Machine-learning estimates for materials that may not exist (not simulated directly).

* Ca2Hf3Ru2 [#12]: ML-r2SCAN imaginary part of the interband dielectric function at 2 eV 16.2
* La5Al3AgSnAu6 [P4/nmm]: ML-r2SCAN imaginary part of the interband dielectric function at 2 eV 16.8
* Al3Ca2InSc2 [#8]: ML-r2SCAN imaginary part of the interband dielectric function at 2 eV 17.7
* In3LaPt [#221]: ML-r2SCAN imaginary part of the interband dielectric function at 2 eV 21.1
* Au4Ba3LaSn4 [#194]: ML-r²SCAN+rVV10 imaginary part of the interband dielectric function at 2 eV 15.3
* Pd4SbZn3 [#51]: ML-r2SCAN imaginary part of the interband dielectric function at 2 eV 10.6
* Ba2Pt8Zr7 [#123]: ML-r2SCAN imaginary part of the interband dielectric function at 2 eV 13.8
* Co3RhSe8 [C2/m]: ML-r²SCAN+rVV10 imaginary part of the interband dielectric function at 2 eV 16.3
* AgAl3Ni2 [#123]: ML-r2SCAN imaginary part of the interband dielectric function at 2 eV 13.8
* Al8Au9Mg4Zn3 [#3]: ML-r2SCAN imaginary part of the interband dielectric function at 2 eV 13.1
* YRuPdP2 [I-4m2]: ML-r2SCAN imaginary part of the interband dielectric function at 2 eV 16.4
* As2Sn [#205]: ML-r²SCAN+rVV10 imaginary part of the interband dielectric function at 2 eV 21.3
* YSrNi4 [F-43m]: ML-r2SCAN imaginary part of the interband dielectric function at 2 eV 17.2
* CuNd2Rh [#11]: ML-r2SCAN imaginary part of the interband dielectric function at 2 eV 19.8
* YV2In [Pmm2]: ML-r2SCAN imaginary part of the interband dielectric function at 2 eV 20.9
* YRh3Si2 [P63/mmc]: ML-r2SCAN imaginary part of the interband dielectric function at 2 eV 16.4
* Fe3Hf4Mo [#123]: ML-r2SCAN imaginary part of the interband dielectric function at 2 eV 21.5
* Mg2Pd9Zr [#65]: ML-r2SCAN imaginary part of the interband dielectric function at 2 eV 25.7
* Ca2AlIn17Cu3 [P31m]: ML-r2SCAN imaginary part of the interband dielectric function at 2 eV 20.7
* Ni3Sc [#194]: ML-r2SCAN imaginary part of the interband dielectric function at 2 eV 25.5
* Dy2GaNi2 [#127]: ML-r2SCAN imaginary part of the interband dielectric function at 2 eV 18.6
* As8CrCs2Mn4Mo [#1]: ML-r2SCAN imaginary part of the interband dielectric function at 2 eV 10.2
* GaSn2SrZn [#44]: ML-r2SCAN imaginary part of the interband dielectric function at 2 eV 25.0
* Au6CuGa2 [#136]: ML-r2SCAN imaginary part of the interband dielectric function at 2 eV 12.3